Surrogate-model predictions

Magnesium replacing indium paired with a vanadium interstitial in bixbyite indium oxide (Ia-3, No. 206) was studied in ML-predicted hybrid DFT (HSE06) (remark: shallow levels aren't counted), where its trap level Et − Ev (+1/+2) equals 2.52 eV.